Machine-learning estimates, not calculations

Cu<sub>2</sub>S(101) (P4<sub>3</sub>2<sub>1</sub>2)/CaSnO<sub>3</sub>(010) (Pnma) junction by ML-estimated r2SCAN+rVV10 -> work of separation 0.79 J/m²